Estimates, from a fitted model

# ML-estimated Debye temperature [kelvin]; ML-estimated room-temperature thermal conductivity [W/(cm K)]
Co4 La1 P12 = 615 0.090
Co1 Cu4 Sc1 = 352 0.336
Cd1 Eu1 Sn1 = 199 0.0199
VZnAgO4 = 314 0.0120
BaNaSi6 = 373 0.099
Si3 Sr1 Ti1 = 454 0.128
B1 H1 I3 K1 O10 = 249 0.0088
In2 Li2 Pt1 Se5 = 205 0.0150
Ba1 Cu2 S4 Sr1 = 281 0.0095
SrGa0.85Al0.15Ge = 270 0.101
Ba3 Ni2 O10 Pt1 Y2 = 372 0.0198
Si0.11B0.99Ir = 349 0.213
Se1 Si2 = 315 0.116
Cu4 Nd1 Pt1 = 273 0.304
YFe3.76Co0.24As12 = 418 0.0282
Li4 Sr1 = 216 0.366